- Ir(111) on NbN(001) (rock salt structure): ML-r²SCAN+rVV10 (remark: this method failed a lab check) interfacial cleavage energy 3.60 J/m2
- iron(110) deposited on molybdenum disilicide-structured molybdenum disilicide (101): ML-r²SCAN+rVV10 (remark: this method failed a lab check) interfacial cleavage energy 4.28 J/m2
- Pb(111) on TiAl-ended Ti3AlC(111) (antiperovskite structure): ML-r²SCAN+rVV10 (remark: this method failed a lab check) interfacial cleavage energy 2.22 J/m2
- iridium(111) deposited on ilmenite-structured zinc metatitanate (0001): ML-r²SCAN+rVV10 (remark: this method failed a lab check) interfacial cleavage energy 1.13 J/m2
- bismuth(0001) deposited on β-NaFeO2-structured lithium gallate (100): ML-r²SCAN+rVV10 (remark: this method failed a lab check) interfacial cleavage energy 0.66 J/m2
- chromium(110) deposited on rutile-structured tin dioxide (101): ML-r²SCAN+rVV10 (remark: this method failed a lab check) interfacial cleavage energy 3.72 J/m2
- zinc(0001) deposited on silica(0001) (quartz type): ML-r²SCAN+rVV10 (remark: this method failed a lab check) interfacial cleavage energy 0.27 J/m2
- niobium(110) deposited on fluorite-structured thorium dioxide (110): ML-r²SCAN+rVV10 (remark: this method failed a lab check) interfacial cleavage energy 1.50 J/m2